F13IrK2Li2Y2 (201) surface (P2_1/c), from the bulk band edges / ML-DFT-r2SCAN / ionization potential (IP): 5.49 eV
chromia (01-18) surface (R-3m) / ML-DFT-r2SCAN / ionization potential (IP): 4.85 eV